Estimates for ideal, clean interfaces

film of trigonal SiTe<sub>2</sub>(0001) on SiO<sub>2</sub>(101) (P4<sub>1</sub>2<sub>1</sub>2) by ML-r2SCAN+rVV10 (remark: this method failed a lab check: work of separation) -> work per unit area to separate the interface into two free surfaces 0.91 J/m2
I41/amd Sn(100) on Pnma MoO3(100) by ML-r2SCAN+rVV10 (remark: this method failed a lab check: work of separation) -> work per unit area to separate the interface into two free surfaces 0.56 J/m2
NiAl(110)/B-terminated MgB<sub>2</sub>(0001) stack by ML-r2SCAN+rVV10 (remark: this method has passed no lab check, and failed one on pairs that react) -> reversible work per unit area to separate the interface into two free surfaces 4.08 J/m2
film of cubic Ta<sub>3</sub>Al<sub>2</sub>C(110) on cubic RuAl(110) by ML-r2SCAN+rVV10 -> work per unit area to separate the interface into two free surfaces 4.26 J/m2
Fm-3m LiH(100) on P42/mnm FeGa3(001) by ML-r2SCAN+rVV10 -> work per unit area to separate the interface into two free surfaces 0.67 J/m2
F-43m AlAs(100) on F-43m AlP(100) by ML-r2SCAN+rVV10 -> work per unit area to separate the interface into two free surfaces 2.86 J/m2
film of CsCl-type NdZn(100) on cubic Ni<sub>3</sub>Ge(100) by ML-r2SCAN+rVV10 -> work per unit area to separate the interface into two free surfaces 4.03 J/m2
Fd-3m C(100) on Fd-3m Gd2Ti2O7(100) by ML-r2SCAN+rVV10 -> work per unit area to separate the interface into two free surfaces 1.49 J/m2
film of orthorhombic Si<sub>2</sub>CN<sub>4</sub>(100) on tetragonal CuGaTe<sub>2</sub>(110) by ML-r2SCAN+rVV10 -> work per unit area to separate the interface into two free surfaces 0.47 J/m2
film of rock-salt MgO(100) on rhombohedral CuGaO<sub>2</sub>(11-20) by ML-r2SCAN+rVV10 -> work per unit area to separate the interface into two free surfaces 0.86 J/m2
Pnma SrRuO3(100) on F-43m ThNiSn(110) by ML-r2SCAN+rVV10 (remark: this method failed a lab check: work of separation) -> work per unit area to separate the interface into two free surfaces 2.83 J/m2
film of tetragonal Nb<sub>3</sub>Si<sub>2</sub>(100) on cubic Co<sub>2</sub>MnSi(111) by ML-r2SCAN+rVV10 -> work per unit area to separate the interface into two free surfaces 4.7 J/m2